Estimates, from a fitted model

# ML-estimated band gap [eV]; ML-estimated formation enthalpy [eV/atom]; ML-estimated heat conductivity [W/m·K]
AgNaSe4Sm2 (Cmcm) | 1.79, -1.6, 1.06
Ag2.05Mn0.98Ge0.9801Sn0.0099Se4 | 1.51, -0.39, 0.484
SeI4 | 1.20, 0.03, 0.62
ErZn2O5 | 3.74, -2.1, 3.45
AlAs0.25Sb0.75 | 1.58, -0.33, 17.8
TmH6Cl3O3 | 6.76, -1.6, 1.39
Al0.92Ga0.08As0.559Sb0.441 | 1.59, -0.42, 11.0
BaCaZnWO6 | 3.60, -2.7, 2.11
Zn2HgS3 | 2.14, -0.72, 1.54
V0.25Ta0.75Cu3S4 | 2.31, -0.69, 3.20
ScBi2BrO4 | 2.44, -2.1, 1.65
Ni3SeO6 | 3.02, -1.2, 5.7
CoCl0.045O0.955 | 2.99, -1.3, 8.3
BaAg2Sr0.1Ca1.9O4 | 2.87, -2.1, 1.30
Cd1.9Fe0.1Sb2O7 | 2.98, -1.6, 4.23
W0.92Mo0.08S2 | 2.08, -0.9, 91